Machine-learning estimates for materials that may not exist.

With ML-r2SCAN+rVV10 with HSE06 band edges, we obtain for an Au(111)/Li3PO4(010) stack a Φ_Bn of 5.16 eV.

Calculations on a Cd(0001)/Y2O3(110) stack with ML-r2SCAN+rVV10 with HSE06 band edges yield a Φ_Bn of 2.28 eV.

Calculations on a Sn(100)/CeO2(111) stack with ML-r2SCAN+rVV10 with HSE06 band edges yield a Φ_Bn of 0.82 eV.

Calculations on a La(111)/KCl(110) stack with ML-r2SCAN+rVV10 with HSE06 band edges yield a Φ_Bn of 1.32 eV.

Calculations on a Cu(111)/LiYF4(112) stack with ML-r2SCAN+rVV10 with HSE06 band edges yield a Φ_Bn of 4.26 eV.

With ML-r2SCAN+rVV10 with HSE06 band edges, we obtain for a NiAl(110)/KCl(001) stack a Φ_Bn of 3.65 eV.

Calculations on a TiAl(101)/layered boron nitride-structured BN(0001) stack with ML-r2SCAN+rVV10 with HSE06 band edges yield a Φ_Bn of 3.11 eV.

With ML-r2SCAN+rVV10 with HSE06 band edges, we obtain for a Pt(001)/YF3(010) stack a Φ_Bn of 4.78 eV.

Calculations on a Pt(001)/Sr2TiO4(001) stack with ML-r2SCAN+rVV10 with HSE06 band edges yield a Φ_Bn of 1.01 eV.

With ML-r2SCAN+rVV10 with HSE06 band edges, we obtain for a Ga(010)/BiOCl(001) stack a Φ_Bn of 0.15 eV.

With ML-r2SCAN+rVV10 with HSE06 band edges, we obtain for Sb(0001) on MgTiO3(0001) (ilmenite structure) a Φ_Bn of 2.99 eV.

With ML-r2SCAN+rVV10 with HSE06 band edges, we obtain for TiN(001) on CeO2(111) (fluorite structure) a Φ_Bn of 0.72 eV.

With ML-r2SCAN+rVV10 with HSE06 band edges, we obtain for Cd(0001) on TiO2-ended SrTiO3(001) (cubic perovskite structure) a Φ_Bn of 0.18 eV.

Calculations on Sb(0001) on YAlO3(001) (orthorhombic perovskite structure) with ML-r2SCAN+rVV10 with HSE06 band edges yield a Φ_Bn of 3.99 eV.

Calculations on a Cu(111)/LiGaO2(100) stack with ML-r2SCAN+rVV10 with HSE06 band edges yield a Φ_Bn of 1.95 eV.

Calculations on a Ga(010)/LiNbO3(11−20) stack with ML-r2SCAN+rVV10 with HSE06 band edges yield a Φ_Bn of 0.65 eV.

With ML-r2SCAN+rVV10 with HSE06 band edges, we obtain for a V(110)/CaO(001) stack a Φ_Bn of 1.26 eV.

With ML-r2SCAN+rVV10 with HSE06 band edges, we obtain for Nb(110) on NaF(110) (rock salt structure) a Φ_Bn of 2.00 eV.

Calculations on a Ga(010)/Sc2O3(110) stack with ML-r2SCAN+rVV10 with HSE06 band edges yield a Φ_Bn of 2.06 eV.

Calculations on an Au(111)/LaScO3(100) stack with ML-r2SCAN+rVV10 with HSE06 band edges yield a Φ_Bn of 3.16 eV.

With ML-r2SCAN+rVV10 with HSE06 band edges, we obtain for a Pd(001)/Al-terminated LiAlO2(101) stack a Φ_Bn of 3.73 eV.

With ML-r2SCAN+rVV10 with HSE06 band edges, we obtain for a CuPd(110)/Sr-terminated SrHfO3(010) stack a Φ_Bn of 3.03 eV.

Calculations on Mg(0001) on BaO(110) (rock salt structure) with ML-r2SCAN+rVV10 with HSE06 band edges yield a Φ_Bn of 0.04 eV.

Calculations on an Ag(111)/YF3(010) stack with ML-r2SCAN+rVV10 with HSE06 band edges yield a Φ_Bn of 3.78 eV.

With ML-r2SCAN+rVV10 with HSE06 band edges, we obtain for Cd(0001) on CeO2(110) (fluorite structure) a Φ_Bn of 0.93 eV.

Calculations on Ag(001) on K-ended KMgF3(001) (cubic perovskite structure) with ML-r2SCAN+rVV10 with HSE06 band edges yield a Φ_Bn of 5.30 eV.

Calculations on a Cu(111)/LiF(110) stack with ML-r2SCAN+rVV10 with HSE06 band edges yield a Φ_Bn of 6.15 eV.

With ML-r2SCAN+rVV10 with HSE06 band edges, we obtain for Os(0001) on BaSO4(001) (baryte structure) a Φ_Bn of 4.29 eV.

Calculations on a Nb(110)/CuAlO2(01−12) stack with ML-r2SCAN+rVV10 with HSE06 band edges yield a Φ_Bn of 1.72 eV.

Calculations on a Bi(0001)/layered boron nitride-structured BN(0001) stack with ML-r2SCAN+rVV10 with HSE06 band edges yield a Φ_Bn of 2.93 eV.

With ML-r2SCAN+rVV10 with HSE06 band edges, we obtain for a Ni(001)/bixbyite-structured In2O3(110) stack a Φ_Bn of -0.17 eV.

With ML-r2SCAN+rVV10 with HSE06 band edges, we obtain for a CuPd(110)/baddeleyite-structured HfO2(111) stack a Φ_Bn of 2.16 eV.